Q: What does ML-r²SCAN give for a Mg2FeAs3(10-13) slab (No. 194)?
A: The work function Φ is 4.43 eV.

Q: What does ML-HSE06 give for Ba2C2I (No. 2)?
A: The predicted energy band gap is 0.00 eV.

Task: estimate the ML-r²SCAN result for the neutral V_Co defect in La4Co4Tl (No. 36) (Co-rich).
Answer: defect formation energy 0.18 eV

Task: estimate the ML-r2SCAN+rVV10 result for PtBSb2 (No. 2).
Answer: predicted energy band gap 0.00 eV

Q: What does ML-r2SCAN+rVV10 give for a hexagonal LaSeF(0001)/orthorhombic NiSi(011) junction (remark: this method failed a lab check)?
A: The work of separation is 1.16 J/m².

Task: estimate the ML-r2SCAN+rVV10 result for CsTc3S4Br2 (No. 14).
Answer: hole eff. mass 4.3 mₑ

Q: What does ML-r²SCAN give for Ca3In2O6 (No. 139)?
A: The hole eff. mass is 1.03 mₑ.

Task: estimate the ML-r2SCAN+U result for SrZnNi2F10 (No. 15).
Answer: heat of formation -2.52 eV per atom

Q: What does ML-r2SCAN+rVV10 give for amorphous Al35La30N25Si10 oxide (remark: a learned potential made the glass)?
A: The material density is 4.44 g cm⁻³.

Task: estimate the ML-r2SCAN+rVV10 with HSE06 band edges result for a monoclinic Y2S3(10-1)/xenotime-type LuAsO4(110) stack.
Answer: VBO (Y2S3 relative to LuAsO4) 3.51 eV

Task: estimate the ML model of a dielectric-dependent hybrid + SOC result for the PbHf0.25Ti0.75O3–YSc0.25In0.75O3 heterointerface, (001) orientation, at the in-plane lattice constant of SrTiO3 (remark: this method failed a lab check).
Answer: VBO (PbHf0.25Ti0.75O3 relative to YSc0.25In0.75O3) 1.01 eV

Task: estimate the ML-r²SCAN result for Ba5(NbO4)3Br (No. 176).
Answer: bulk modulus K 55 GPa

Task: estimate the ML-r²SCAN result for CaCGe2O7 (No. 5).
Answer: total (electronic + ionic) dielectric constant 8.9

Task: estimate the ML-HSE06 result for Be4S3Cl2 (Pmmm).
Answer: predicted energy band gap 4.43 eV

Task: estimate the ML-r2SCAN+rVV10 result for monolayer PdS2 on ZrSiSe.
Answer: unrelaxed interfacial cleavage energy 0.28 J/m²

Q: What does ML-r²SCAN give for a BaAl2Ge2(10-11) slab (No. 164)?
A: The ΔE_F* (r2SCAN) is -1.83 eV.